compound & space group & case & method & remark & result \\
\hline
amorphous Al$_2$O$_3$ with a Mo$_3$Lu overlayer, with 7 O/nm² at the interface & - & - & ML-r2SCAN meta-GGA & a learned potential made the glass; this method failed a lab check & effective work function (EWF) 3.80 eV \\
carbon & P6$_3$/mmc, no. 194 & dilute-limit Mn incorporation & ML-r²SCAN+rVV10 & - & solution enthalpy referenced to the pure solute element 5.04 eV \\